None of the values below was calculated or measured; each is a machine-learned estimate of what the named method would yield. Some random noise has been added.

Within ML-DFT-r2SCAN, the dopant segregation energy (positive if the dopant prefers the semiconductor interior to every interface site) for As on a host lattice site at the interface of ErAs on Si (001) (remark: an idealized interface) comes to about -1.45 eV.
We consider the Cd (0001)/Mo-ended SrMoO₃ (001) stack with C impurities at 2.1e14 cm⁻² between the layers (remark: this method has passed no lab check, and failed one on pairs that react), for which the ML-r2SCAN+rVV10 relaxed separation work (lower of the values for leaving the impurity on the film or on the substrate) is 1.3 J/m^2.
The ML-DFT-HSE06 data give the association energy for neutral pair from neutral constituents (energy cost of separating the pair) for a complex of Na on the Si site and As on the O site in alpha-quartz silica (P3$_{2}$21) as 8.1 eV.
Result for the Bi (0001)/B-ended HfB₂ (0001) boundary decorated with O at 7.2 atoms per nm² (remark: this method has passed no lab check, and failed one on pairs that react), ML-r2SCAN+rVV10 level, film-substrate work of separation (including relaxation, with the impurity remaining on the surface where it is more stable): about 0.8 J/m^2.
We report the ML-DFT-HSE06 pair binding energy (neutral defects, isolated defects minus complex) for an Ag interstitial paired with Mo replacing Si in 4H-SiC (P6_3mc, No. 186) as 3.14 eV.
The short answer is that the ML-DFT-HSE06 attachment energy (one extra neutral interstitial joining a neutral cluster, positive if bound) for the Na interstitial added to the vacancy-dopant cluster Bi4V in Si-I is 0.7 eV.
In this work, the sequential binding energy (energy with which the preformed neutral cluster holds one further neutral interstitial) for a single vanadium interstitial bound to a vacancy with two Bi on neighbouring lattice sites in Si-I at the ML-DFT-HSE06 level is 2.29 eV.
Note on a single Cr interstitial placed at the a-Sc₂O₃-on-Si₃Ge (001) interface (remark: an idealized interface; a learned potential made the glass): best-site segregation energy (interface minus semiconductor interior) with ML-DFT-r2SCAN is -0.9 eV.
ML-DFT-HSE06 | S on Ge's site next to Sr on Si's site in zinc-blende SiGe (F-43m, an ordered alloy) | pairing energy (energy released on pairing) for neutral pair from neutral constituents | 3.1 eV
For Mn on a lattice site next to Sn on a lattice site in diamond cubic elemental silicon, ML-DFT-HSE06 gives the pairing energy for neutral pair from neutral constituents (positive means attraction) as 0.5 eV.
Going by ML-r2SCAN+rVV10, the relaxed work of separation for Ba (110) in contact with MgO (001) across an interface containing Cl at a coverage of 0.83 ML (remark: this method failed a lab check: a work of adhesion's change between two substrates) should be 0.2 J/m^2.
The ML-DFT-HSE06 prediction for the association energy (positive = bound) for neutral pair from neutral constituents of a nearest-neighbor Auᵢ–Hfᵢ pair in diamond (carbon) is 3.36 eV.
For the E_bind for neutral defects (positive = bound) of a Ru-on-Ge substitution next to C at an interstitial site in zinc-blende Si0.5Ge0.5 (No. 216, ordered alloy phase), ML-DFT-HSE06 yields about 1.8 eV.
